# Output of a DFT surrogate

Within ML-r²SCAN, La₃Sn₄ (R-3m) is found to have a phonon-limited resistivity at 300 K of 81 μΩ cm.
Within ML-PBEsol+SOC, AsBiHg (R3m) is found to have a phonon-limited resistivity at 300 K of 72 μΩ cm.